Estimated by a model fitted to DFT

Crystal & Symmetry & Case & Functional & Remark & Result \\
\hline
Ge-I & - & nearest-neighbor pair of a F atom at an interstitial site and N replacing a Ge atom & ML-HSE06 & - & pair binding energy (N_Ge(+1) + F_i(-1) → N_Ge–F_i(0)) 1.13 eV \\
Hf0.5Zr0.5O2 in hafnia's polar orthorhombic form, with Hf and Zr in alternate (001) planes & - & nearest-neighbor pair of Sc replacing a Hf atom and P replacing a Zr atom & ML-predicted HSE06 & shallow levels aren't counted & transition level for +2/+1 relative to the VBM 0.41 eV \\
4H-SiC & P63mc & substitutional C on the Si site directly beside the Ti-on-C substitution & surrogate HSE06 & shallow levels aren't counted & (0/-1) level measured from the valence band maximum 2.78 eV \\
TiO2 & - & F_O with a neighbouring V_O with charge +3, rutile & ML-r2SCAN & - & rate-limiting migration barrier 1.03 eV \\